These calculated values have been blurred a little, so none is exact

Crystal  Case  Theory  Binding energy in the neutral charge state [eV]
β-Si3N4  Al on Si's site next to a vacancy of N  approximate HSE06  3.81